Rough figures, taken from calculations and perturbed at random.

This section concerns an As (011̄2) contact to GaSe monolayer, whose unrelaxed work of separation W_sep in approximate r²SCAN+rVV10 is about 0.27 J/m2.
Property: unrelaxed work of separation W_sep; system: monolayer GaTe on Fe(110); approximate r²SCAN+rVV10 value: about 1.7 J/m2.
When a-HfO₂ covered by Co₃Zr (remark: a learned potential made the glass) is treated with approximate r²SCAN, the unrelaxed work of separation is 3.1 J/m2.
Going by approximate r²SCAN+rVV10, the unrelaxed work of separation W_sep for a NiAl (110) contact to WSSe monolayer (S side down) should be about 1.0 J/m2.
As for a-Al₂O₃ covered by crystalline Ir, with 2 interfacial O atoms per nm² (remark: a learned potential made the glass), the unrelaxed work of separation with approximate r²SCAN comes out at 1.5 J/m2.
This section concerns a-Al₂O₃ covered by crystalline NbAlN₂, with 4.5 interfacial O atoms per nm² (remark: a learned potential made the glass), whose unrelaxed work of separation in approximate r²SCAN is about 5.17 J/m2.
Result for a 1T-TaS₂ contact to α-In₂Se₃ monolayer (tetrahedral In down), approximate r²SCAN+rVV10 level, unrelaxed work of separation W_sep: about 0.45 J/m2.
For reference, the approximate r²SCAN unrelaxed work of separation for crystalline Ti3Zr on amorphous HfO2 with 7 O/nm² between them (remark: a learned potential made the glass) is about 2.9 J/m2.
According to approximate r²SCAN, the unrelaxed work of separation for a-Al₂O₃ covered by crystalline Hf₃WC₄, with 2 interfacial O atoms per nm² (remark: a learned potential made the glass) equals about 2.94 J/m2.
As for a-HfO₂ covered by BaNb (remark: a learned potential made the glass), the unrelaxed work of separation with approximate r²SCAN comes out at about 2.5 J/m2.
Estimated unrelaxed work of separation W_sep for monolayer ZrSe2 on Zn(0001) (approximate r²SCAN+rVV10): 1.3 J/m2.
For a system consisting of AlPt on amorphous Al2O3 (remark: a learned potential made the glass), the approximate r²SCAN unrelaxed work of separation is 1.9 J/m2.
Within the approximate r²SCAN+rVV10 approximation, the unrelaxed work of separation W_sep for a RhTe₂ contact to phosphorene monolayer takes the value 0.07 J/m2.
